Estimated by a model fitted to DFT

formula, method, remark, work of separation [J/m²]
Pm-3n Mo3Ga(110) on Fm-3m Ag(110), ML-predicted r2SCAN+rVV10, -, 3.33
Mo (110)/Ga-ended 211 MAX-type Ti2GaC (0001) stack, ML-predicted r2SCAN+rVV10, "this method has passed no lab check, and failed one on pairs that react", 4.18
Pm-3m NdZn(100) on P41212 SiO2(100), ML-predicted r2SCAN+rVV10, this method failed a lab check: work of separation, 2.93
cubic VN (100)/anti-Ruddlesden-Popper Na4OI2 (001) stack, ML-predicted r2SCAN+rVV10, this method failed a lab check: work of separation, 0.26